Task: estimate the ML-r²SCAN result for NbCu$_3$Se$_3$S [R3m, No. 160] (at 300 K).
Answer: isotopically pure lattice thermal conductivity 5.3 W/(m K)

Task: estimate the ML-r²SCAN result for NbAl [P63/mmc].
Answer: phonon-limited resistivity at 300 K 19.7 μΩ cm

Q: What does ML-r²SCAN give for Au$_4$Pt$_9$Pd$_{15}$Bi$_2$Co$_{12}$ [C2/m, No. 12]?
A: The plasma frequency is 3.85 eV.

Q: What does ML-r²SCAN give for a (0001)-oriented surface of GaCo$_3$Fe [R$\bar{3}$m, No. 166]?
A: The surface energy is 2.14 J/m2.

Task: estimate the ML-r²SCAN+rVV10 result for glassy Zr$_{23.2}$Y$_{14.2}$O$_{51.9}$N$_{10.6}$ (remark: a learned potential made the glass).
Answer: density 5.36 g/cm³

Q: What does ML-r²SCAN+rVV10 give for Nb$_{14}$H$_{14}$FN$_3$O [P$\bar{1}$, No. 2]?
A: The estimated band gap is 0.00 eV.

Task: estimate the ML-r²SCAN result for Au$_8$FeZnAl$_2$ [P6$_3$/mcm, No. 193].
Answer: plasma frequency 4.54 eV

Q: What does ML-HSE06 with spin–orbit coupling give for Zn0.6875Cd0.3125Se/Zn0.9375Mg0.0625Se on GaAs(001) (remark: this method failed a lab check)?
A: The electron barrier from the first layer into the second is 0.34 eV.

Q: What does ML-r²SCAN+rVV10 with HSE06 band edges give for HgF$_2$(110) grown on CdCN$_2$(11$\bar{2}$0)?
A: The valence offset (film less substrate) is -1.97 eV.

Task: estimate the ML-r²SCAN+rVV10 with HSE06 band edges result for PtS$_2$(0001) grown on CdZnTe$_2$(100) [zincblende (110)].
Answer: valence offset (film less substrate) -0.47 eV

Q: What does ML-GGA-PBEsol give for the (210) surface of HfTi7C8 [Pmma]?
A: The work function is 4.42 eV.

Q: What does ML-r²SCAN with HSE06 band edges give for a phosphorus-on-silicon substitution (P_Si) in pabstite (BaO₉Si₃Sn) (in the growth that favours it most) (remark: further charges may be stable)?
A: The formation energy with Fermi level in mid gap is 0.14 eV.

Task: estimate the ML-HSE06 result for Mg$_4$TeSe$_2$S [Pmm2, No. 25].
Answer: estimated band gap 2.89 eV

Task: estimate the ML-HSEsol result for Zn$_2$MgAs$_2$ [P$\bar{3}$m1, No. 164].
Answer: static permittivity 26.3

Task: estimate the ML-r²SCAN+rVV10 result for glassy Ta$_{16.1}$Ti$_{12.4}$Nb$_{1.8}$O$_{69.7}$ (remark: a learned potential made the glass).
Answer: density 6.16 g/cm³

Task: estimate the ML-r²SCAN+rVV10 result for P-3m1 PdTe2(0001) on Fm-3m Ca(111) (remark: this method failed a lab check).
Answer: work of separation 1.98 J/m²

Task: estimate the ML-r²SCAN+rVV10 result for Rh(001) on In2O3(11−20) (corundum structure) (remark: this method failed a lab check).
Answer: work of separation 2.14 J/m²

Q: What does ML-r²SCAN with HSE06 band edges give for a F dopant on a S site (F$_\text{S}$) in KBS$_3$ [P2$_1$/c, No. 14] (in the growth that favours it most) (remark: further charges may be stable)?
A: The formation energy with Fermi level in mid gap is 1.18 eV.

Q: What does ML-r²SCAN+rVV10 give for TaAs(001) deposited on MgS(100) (remark: this method failed a lab check)?
A: The work of separation is 1.63 J/m².

Task: estimate the ML model of a learned potential result for amorphous Se24As11S65.
Answer: density 2.75 g/cm³

Q: What does ML-HSE06 give for InMnSr$_2$Te$_5$ [Cmc2$_1$, No. 36]?
A: The estimated band gap is 0.00 eV.

Q: What does ML-r²SCAN+rVV10 give for Cd$_2$PAs [P2$_1$/c, No. 14]?
A: The mean lattice thermal conductivity with one isotope of each element at 300 K by the Boltzmann equation in r2SCAN is 1.27 W/(m K).

Task: estimate the ML-r²SCAN result for Li$_3$PS$_4$ [Pnma, No. 62].
Answer: energy of formation -1.10 eV/atom

Q: What does ML-r²SCAN give for glassy Hf$_{16.2}$Al$_{13.2}$B$_{7.4}$O$_{63.2}$ (remark: a learned potential made the glass)?
A: The static dielectric constant is 12.3.